# Output of a DFT surrogate (not first-principles results)

When NaGdSnO4 in P-421m is calculated with ML-HSE, the predicted band gap is 4.26 eV.

When HfMnIrZn in F-43m, no. 216 is calculated with ML-r²SCAN, the ωp is 3.86 eV.

We ran ML-r²SCAN+U on P2O5 in Pmmn, no. 59 and found that its ΔEf is -2.16 eV atom⁻¹.

We ran ML-HSE on Cr(AlF4)F in Pmmn and found that its high-frequency dielectric constant is 2.06.

When Au alloyed with Cu (T = 850 K) is calculated with ML-r²SCAN, the GB segregation free energy is -0.16 eV.

We ran ML-r²SCAN on Cu2SbAsTe2 in P1, no. 1 and found that its bulk resistivity at room temperature is 65 micro-ohm cm.

We ran ML-r²SCAN+rVV10 on Y2BiS5 in C2, no. 5 and found that its predicted band gap is 1.10 eV.

When ordered PbHf0.75Ti0.25O3(103) in I4mm, no. 107 (from the bulk band edges) is calculated with ML-r²SCAN, the E_vac − E_VBM is 5.45 eV.

We ran ML-r²SCAN and r²SCAN+rVV10 on Ca2La3Cu2BiSe9 in P3m1, no. 156 and found that its static dielectric constant ε0 is 18.1.

When Ca3FeRhO6 in R-3c, no. 167 is calculated with ML-r²SCAN+U and HSE06, the static dielectric constant ε0 is 15.6.

We ran ML-RPBE on Mn2Si3(112) in P-4c2, no. 116 and found that its ΔE_H (RPBE) is -0.24 eV.

We ran ML-r²SCAN on LaPd2GeP(001) in P4/nmm, no. 129 and found that its surface energy is 1.32 J m-2.

We ran ML-r²SCAN+U on YGa2BiO6(31-1) in Cm, no. 8 (from the bulk band edges) and found that its E_vac − E_VBM is 6.48 eV.

When Ag8In in C2 is calculated with ML-r²SCAN, the ωp is 7.52 eV.

We ran ML-r²SCAN on K2Rb2Ce3PuSe8 in C2/m, no. 12 and found that its clamped-ion permittivity ε∞ computed with the r2SCAN functional is 4.85.

When lanthanum silicon oxynitride glass (La0.56Si0.44O1.167N0.369) is calculated with an ML model of a learned potential, the density (d) is 5.03 g cm⁻³.

We ran ML-r²SCAN+U on Sr2MnO3(AsO4) in Cm, no. 8 and found that its hole eff. mass is 8.5 m_0.

When the InxGa1−xP (x = 0.5)–AlxGa1−xAs (x = 0.75) heterointerface, strained to In0.9375Ga0.0625P (110) is calculated with ML-HSE06 + spin-orbit coupling (remark: this method failed a lab check), the conduction band step from In0.5Ga0.5P to Al0.75Ga0.25As is 0.44 eV.

We ran ML-r²SCAN on Ga2TaO3 in P-31m, no. 162 and found that its ωp is 5.22 eV.

When TlDy2InSe4 in Ima2, no. 46 is calculated with ML-HSE, the high-frequency dielectric constant is 8.5.

We ran ML-PBEsol + spin-orbit coupling on Rh6Ge5Cu2 in P-62m, no. 189 and found that its bulk resistivity at room temperature is 26.5 micro-ohm cm.

When the interface between Gd3Si5 and H-terminated diamond(111) is calculated with ML-r²SCAN, the interface energy per unit area is 0.22 J m-2.

We ran ML-r²SCANh on Cu2Ti3Mn(PO4)6 in P1, no. 1 and found that its predicted band gap is 1.00 eV.

We ran ML-r²SCAN on LiAlN(0001) in P-3m1, no. 164 and found that its E_vac − E_VBM is 2.30 eV.